Within ML-r2SCAN+rVV10, Cd6Nd2S9 (space group P-31m) is found to have a Debye temperature from the mean phonon frequency of 303 K.